Surrogate-model predictions

hexagonal HfB$_{2}$(11$\bar{2}$0) with a WC-type MoP(10$\bar{1}$1) overlayer; ML-predicted r2SCAN+rVV10; interfacial work of separation 3.7 J/m^2
rhombohedral KPrO$_{2}$(10$\bar{1}$4) with an orthorhombic V$_{6}$Si$_{5}$(010) overlayer; ML-predicted r2SCAN+rVV10 (remark: this method failed a lab check: work of separation); interfacial work of separation 1.1 J/m^2
cubic YH$_{2}$(110) with a cubic Laves phase YPt$_{2}$(110) overlayer; ML-predicted r2SCAN+rVV10; interfacial work of separation 2.7 J/m^2
cubic LuRh$_{2}$(110) with a fcc Rh(111) overlayer; ML-predicted r2SCAN+rVV10; interfacial work of separation 4.2 J/m^2
P-421c Pd4S(100) on Pm-3m Fe4N(100); ML-predicted r2SCAN+rVV10; interfacial work of separation 4.4 J/m^2
cubic CuI(100) with a hexagonal Ta$_{4}$AlC$_{3}$(0001) overlayer; ML-predicted r2SCAN+rVV10 (remark: this method failed a lab check: work of separation); interfacial work of separation 1.2 J/m^2
Sn(100) bonded to La-terminated X1 oxyorthosilicate-type La$_{2}$SiO$_{5}$(010); ML-predicted r2SCAN+rVV10 (remark: this method failed a lab check: a work of adhesion's change between two substrates); interfacial work of separation 0.7 J/m^2
tetragonal YSi$_{2}$(001) with an orthorhombic MoP$_{2}$(111) overlayer; ML-predicted r2SCAN+rVV10; interfacial work of separation 1.9 J/m^2
orthorhombic Ca$_{2}$Ge(100) with a hexagonal Re(10$\bar{1}$0) overlayer; ML-predicted r2SCAN+rVV10 (remark: this method failed a lab check: work of separation); interfacial work of separation 1.9 J/m^2
Pm-3m TbZn(111) on P-6m2 MoC(11-20); ML-predicted r2SCAN+rVV10; interfacial work of separation 3.7 J/m^2
half-Heusler NdPdBi(100) with a tetragonal CaO$_{2}$(001) overlayer; ML-predicted r2SCAN+rVV10; interfacial work of separation 2 J/m^2
Pm-3m TbHg(111) on P-3m1 Ti2O(0001); ML-predicted r2SCAN+rVV10; interfacial work of separation 3.1 J/m^2
cubic Ba$_{3}$SnO(100) with an orthorhombic CuTe(001) overlayer; ML-predicted r2SCAN+rVV10; interfacial work of separation 1.3 J/m^2
orthorhombic Ag$_{2}$GeS$_{3}$(100) with a tetragonal Nb$_{3}$Si$_{2}$(100) overlayer; ML-predicted r2SCAN+rVV10 (remark: this method failed a lab check: work of separation); interfacial work of separation 2.7 J/m^2
cubic AlAs(110) with a L-Mg$_{2}$NF(001) overlayer; ML-predicted r2SCAN+rVV10; interfacial work of separation 0.7 J/m^2
Ga(010) on V2C(110) (ζ-Fe2N structure); ML-predicted r2SCAN+rVV10 (remark: this method has passed no lab check, and failed one on pairs that react); interfacial work of separation 3.3 J/m^2
cubic K$_{2}$O(110) with an orthorhombic FeSe$_{2}$(001) overlayer; ML-predicted r2SCAN+rVV10; interfacial work of separation 0.9 J/m^2
bcc K(100) with a fcc Rh(110) overlayer; ML-predicted r2SCAN+rVV10; interfacial work of separation 1.6 J/m^2
cubic CdSe(100) with a cubic Fe(110) overlayer; ML-predicted r2SCAN+rVV10 (remark: this method failed a lab check: work of separation); interfacial work of separation 1.9 J/m^2
CsCl-type TlCl(110) with a cubic Fe(110) overlayer; ML-predicted r2SCAN+rVV10 (remark: this method failed a lab check: work of separation); interfacial work of separation 1.1 J/m^2
β-W(110) with a tetragonal Ir$_{3}$Si(001) overlayer; ML-predicted r2SCAN+rVV10; interfacial work of separation 6 J/m^2
C-type Dy$_{2}$O$_{3}$(110) with a C15 YRh$_{2}$(110) overlayer; ML-predicted r2SCAN+rVV10 (remark: this method failed a lab check: work of separation); interfacial work of separation 2.1 J/m^2
rhombohedral B$_{13}$C$_{2}$(01$\bar{1}$2) with a tetragonal TaAs(001) overlayer; ML-predicted r2SCAN+rVV10; interfacial work of separation 5.1 J/m^2
rhombohedral BiI$_{3}$(0001) with a rhombohedral Pd$_{20}$Te$_{7}$(11$\bar{2}$0) overlayer; ML-predicted r2SCAN+rVV10 (remark: this method failed a lab check: work of separation); interfacial work of separation 0.6 J/m^2
Fm-3m Pd(111) on P4/nmm TaMoN(001); ML-predicted r2SCAN+rVV10; interfacial work of separation 2.9 J/m^2
In(101) bonded to pseudobrookite-type Ta$_{3}$N$_{5}$(110); ML-predicted r2SCAN+rVV10 (remark: this method failed its lab check); interfacial work of separation 0.9 J/m^2
tetragonal Hf$_{5}$Te$_{4}$(110) with a cubic FeRh(100) overlayer; ML-predicted r2SCAN+rVV10; interfacial work of separation 2.1 J/m^2
Pm-3n Cr3Si(110) on P42/mnm MnO2(110); ML-predicted r2SCAN+rVV10 (remark: this method failed a lab check: work of separation); interfacial work of separation 3.8 J/m^2
chalcopyrite CuAlTe$_{2}$(110) with a tetragonal Cu$_{2}$CdSiTe$_{4}$(110) overlayer; ML-predicted r2SCAN+rVV10; interfacial work of separation 0.8 J/m^2
β′-TaRu(101) with a hexagonal Mg(0001) overlayer; ML-predicted r2SCAN+rVV10; interfacial work of separation 2.6 J/m^2
cubic CuI(110) with a M-LiTa$_{3}$O$_{8}$(110) overlayer; ML-predicted r2SCAN+rVV10; interfacial work of separation 0.3 J/m^2
R-3m GeSb2Te4(0001) on P63mc InN(0001)B; ML-predicted r2SCAN+rVV10; interfacial work of separation 0.6 J/m^2